Neural-network predictions for real and hypothetical materials (not simulated directly).

When Sn as a dilute alloying solute in bcc calcium is calculated with ML-r2SCAN meta-GGA, the enthalpy of dissolution of the solute from its elemental form is -1.38 eV. When Ga vacancy in MgGa2GeN4 in I-42m (in the growth that favours it most) is calculated with ML-r2SCAN with HSE06 band edges (remark: further charges may be stable), the formation energy with the Fermi level at midgap is 7.53 eV. We ran ML-HSE06+SOC on Al₀.₈₇₅Ga₀.₁₂₅As₀.₃₁₂₅P₀.₆₈₇₅/AlAsP (P content 87.5%) on In₀.₁₈₇₅Al₀.₈₁₂₅P(001) (remark: this method failed a lab check) and found that its barrier height for electrons going from Al₀.₈₇₅Ga₀.₁₂₅As₀.₃₁₂₅P₀.₆₈₇₅ to AlAs₀.₁₂₅P₀.₈₇₅ is -0.15 eV. When monoclinic Ca₃K₂Br₈ in C2/m is calculated with ML-r2SCAN+rVV10, the predicted bandgap is 5.29 eV. When a Zr₃Mo electrode on HfO₂ is calculated with ML-r2SCAN meta-GGA (remark: a learned potential made the glass), the unrelaxed work of adhesion is 3.52 J m⁻². We ran ML-HSEsol on rhombohedral Rh₂Si₃S₃ in R3̄ and found that its static k value is 14.9. When the Y(101̄0)–1L-BiOCl interface is calculated with ML-r2SCAN+rVV10 with HSE06 band edges (remark: this method failed a lab check), the n-SBH is 0.42 eV. When cubic Au₂Hf₉SeN₃ in Pm3̄m is calculated with ML-r2SCAN+rVV10, the bulk elastic modulus is 186 GPa. We ran ML-r2SCAN+rVV10 on amorphous Lu69P31 oxide (remark: a learned potential made the glass) and found that its per-atom formation energy is -3.39 eV per atom. When Pt2GaAl2Ge in P-6m2 is calculated with ML-r2SCAN meta-GGA, the formation energy is -0.71 eV per atom. We ran ML-HSE06 on a learned potential's paths on diffusion of interstitial O in tetragonal SnHfO₄ in I4̄m2 (path: the easiest) and found that its activation energy for migration is 1.34 eV. We ran ML-HSE06+D3 on orthorhombic MgTbCsTe₃ in Cmcm (remark: 4f levels left out) and found that its predicted bandgap is 2.34 eV.